formula, theory, result
P-31m CdAs2O6(10-10) on C2/c LaNbO4(110), ML-r2SCAN+rVV10 with HSE06 band edges, VBM of CdAs2O6 relative to LaNbO4 -2.40 eV
BeSe(110) (F-43m) covered by CaTiO3(100) (Pnma), ML-r2SCAN+rVV10 with HSE06 band edges, VBM of CaTiO3 relative to BeSe -3.16 eV
BaSnO3(110) (Pm-3m) covered by BaZnO2(0001) (P3_121), ML-r2SCAN+rVV10 with HSE06 band edges, VBM of BaZnO2 relative to BaSnO3 1.17 eV
"SnSe(100) (Pnma) covered by BaS(100) (Fm-3m), coincidence cell 2", ML-r2SCAN+rVV10 with HSE06 band edges, VBM of BaS relative to SnSe -1.20 eV
GeS(001) (Pnma) covered by AgAlTe2(101) (I-42d), ML-r2SCAN+rVV10 with HSE06 band edges, VBM of AgAlTe2 relative to GeS -0.18 eV
CuAlS2(110) (I-42d) covered by WO3(001) (P4/nmm), ML-r2SCAN+rVV10 with HSE06 band edges, VBM of WO3 relative to CuAlS2 -1.84 eV
"F-43m BeS(110) on Fd-3m Si(110), fit 2", ML-r2SCAN+rVV10 with HSE06 band edges, VBM of BeS relative to Si -2.20 eV
Ca3Ti2O7(100) (Cmc2_1) covered by Si(100) (Fd-3m), ML-r2SCAN+rVV10 with HSE06 band edges, VBM of Si relative to Ca3Ti2O7 3.44 eV